These calculated values have been blurred a little, so none is exact.

[approximate r2SCAN (VASP, relaxed)] The Φ_Bn shift for C for Si in the film (site 11, with 4 Ti and 3 Si as neighbours) at a contact of amorphous Ti0.50Si0.50 on Si, wide sample 5 is about -0.1 eV.
In the case of a sulfur–tin defect pair (S_O–Sn_Hf) in monoclinic HfO2 (remark: a level of S_O–Sn_Hf may be missing), the metastable trap depth E_c − E_t (3+/2+) from approximate hybrid DFT (HSE06) is about 4.8 eV.
For the band offset VBM(Cu3AsS4) − VBM(Mg2GeO4) of enargite Cu3AsS4(110)/spinel magnesium orthogermanate (111), approximate r2SCAN+rVV10 with HSE06 band edges yields about 2.7 eV.
The predicted band offset VBM(MoSe2) − VBM(MoTeS) for the MoTeS/molybdenum diselenide vdW heterojunction (remark: this method failed a lab check: barrier for holes), using approximate r2SCAN+rVV10 with HSE06 band edges, is about 0.83 eV.
Approximate r2SCAN+rVV10 with HSE06 band edges band offset VBM(CaZn2As2) − VBM(Ag3PS4) for trigonal CaZn2As2(10-11)/orthorhombic silver thiophosphate (010): 1.31 eV.
The approximate r2SCAN+rVV10 with HSE06 band edges data give the band offset CBM(BiBrTe) − CBM(SnS2) for the BiBrTe/tin disulfide vdW heterojunction as 0.43 eV.
What does approximate hybrid DFT (HSE06) give for the binding energy E_b for neutral defects (positive means attraction) of a fluorine–gallium defect pair (F_O–Ga_Hf) in ordered Hf0.5Zr0.5O2 (Pc, monoclinic, ordered alloy phase)? 4.7 eV.
Within approximate DFT (r2SCAN), the energy to transfer the dopant from the Si0.5Ge0.5 interior to the interface for Na as an interstitial at the interface of Si0.5Ge0.5 on Si(111) (0.65×10¹⁴ per cm²) (remark: the alloy is an ordered stand-in) comes to about -0.09 eV.
The migration barrier in all three dimensions that approximate DFT (r2SCAN) assigns to Ru migration by the vacancy mechanism in Rh (Fm-3m, fcc, on Rh's site, paired with a vacancy of Rh) is about 2.35 eV.
The value we adopt for the approximate HSE06+SOC band offset VBM(MgS0.375Te0.625) − VBM(MgS0.625Te0.375) of MgTe0.625S0.375/MgTe0.375S0.625 (substrate: GaSb(001)) is about 0.10 eV.
Estimated binding energy E_b for Fermi level in the middle of the gap (positive means attraction) for B on Ga's site next to Si on Ga's site in zinc-blende GaAs (F-43m) (approximate hybrid DFT (HSE06)): -0.08 eV.
The predicted band offset CBM(In0.0625Ga0.9375P) − CBM(In0.125Al0.875P) for In0.125Al0.875P/In0.0625Ga0.9375P on In0.0625Ga0.9375P(001), using approximate HSE06+SOC, is 0.76 eV.
At the approximate r2SCAN+rVV10 with HSE06 band edges level, the band offset VBM(Sr4As2O) − VBM(Si) for tetragonal Sr4As2O(001)/cubic silicon(100) is -0.27 eV.
